Properties predicted by machine learning for real and hypothetical materials:

Task: estimate the ML-r2SCAN+rVV10 result for a-Zn₀.₆₄Al₀.₁₉Y₀.₁₇O₀.₄₇₂N₀.₄₇₂ (remark: a learned potential made the glass).
Answer: formation energy -1.5 eV/atom

Task: estimate the ML-r2SCAN meta-GGA result for KNaPrTaO₅ (space group P4/nmm).
Answer: mean electron mass 0.8 electron masses

Q: What does ML-HSE06 hybrid DFT give for Nd2MnN3 (space group Immm) (remark: 4f levels left out)?
A: The estimated band gap is 0.3 eV.

Task: estimate the ML-DD-RSH-CAM result for Sb on Ge's site in GeSe2 (space group Fdd2) (remark: further charges may be stable).
Answer: transition level above valence band (+1/0) 1.7 eV

Q: What does ML-r2SCAN+rVV10 give for the orthorhombic CsS(011)/cubic ZnTe(111)B interface, fit 2 (remark: this method failed a lab check)?
A: The work of separation is 0.5 J/m².

Q: What does ML-r2SCAN+rVV10 give for LaTh₂ON₃ (space group R3̄m)?
A: The mean lattice thermal conductivity with one isotope of each element at 300 K by the Boltzmann equation in r2SCAN is 11 W/(m K).

Task: estimate the ML-r2SCAN meta-GGA result for LaBe₂C₂ (space group P6₃mc).
Answer: plasma frequency 4.2 eV

Q: What does ML-r2SCAN meta-GGA give for an isolated Ga solute atom in Pt?
A: The heat of solution from its element is -1.8 eV.

Task: estimate the ML-r2SCAN+rVV10 on a learned potential's paths result for Br migration by the vacancy mechanism in K2PtBr4 (space group P4/mmm) (charge: -1, path: the easiest).
Answer: migration barrier 0.5 eV

Task: estimate the ML-r2SCAN meta-GGA result for Ag₂FeCoGe₂ (space group Ibam).
Answer: shear modulus 33 GPa

Q: What does ML-r2SCAN with HSE06 band edges give for the AlN(0001̄)/ZrGa₂ interface (remark: this method failed a lab check)?
A: The electron barrier is 2.4 eV.

Task: estimate the ML-r2SCAN meta-GGA result for Er5Si3 on GaSb(001).
Answer: interface energy -0.3 J/m²

Q: What does ML-r2SCAN meta-GGA give for CaAu2ZnGa2 (space group P-3m1)?
A: The energy of formation is -0.5 eV per atom.

Task: estimate the ML-r2SCAN+rVV10 with HSE06 band edges result for 1L HfSe₂ supported on Ta(110) (remark: this method failed a lab check).
Answer: electron barrier 0.3 eV

Task: estimate the ML-r2SCAN meta-GGA result for a dilute Ru solute in W (space group Im-3m).
Answer: heat of solution from its element 0.9 eV

Q: What does ML-r2SCAN meta-GGA give for Zr₂PtGa₃ (space group P4̄m2)?
A: The energy of formation is -0.8 eV per atom.

Q: What does ML-r2SCAN+rVV10 give for a-Sb₇Te₆₂Se₃₁ (remark: a learned potential made the glass)?
A: The Young's modulus is 18 GPa.

Task: estimate the ML-r2SCAN meta-GGA result for an isolated Rh solute atom in Mo.
Answer: heat of solution from its element 0.6 eV

Q: What does ML-r2SCAN with HSE06 band edges give for the O-terminated diamond(111)/ZrMo₂ interface (remark: this method failed a lab check)?
A: The electron barrier is 3.7 eV.

Task: estimate the ML-r2SCAN meta-GGA result for the V(Mn)⁰ defect in Mn₅W₃ (space group I4/mcm) (Mn-rich growth conditions).
Answer: defect formation energy 1.8 eV

Q: What does ML-r2SCAN+rVV10 give for amorphous 73P₂O₅–19Ta₂O₅–8Y₂O₃ (mol%) (remark: a learned potential made the glass)?
A: The formation energy is -2.6 eV/atom.

Q: What does ML-r2SCAN with HSE06's shift give for a-B₀.₅₃Hf₀.₁₉Al₀.₁₆Ta₀.₁₂O₁.₄₂₄N₀.₁₉₄ (remark: a learned potential made the glass; this method failed a lab check)?
A: The estimated Tauc gap is 4.6 eV.

Q: What does ML-HSE06 hybrid DFT give for the Tm(Bi) defect in BGO (Bi₄Ge₃O₁₂) (remark: further charges may be stable; 4f levels left out)?
A: The transition level above valence band (0/-1) is 4.2 eV.

Task: estimate the ML-r2SCAN with HSE06 band edges result for Mg on Er's site in ErPO4 (space group I41/amd) (remark: further charges may be stable; 4f levels left out).
Answer: transition level above valence band (0/-1) 1.3 eV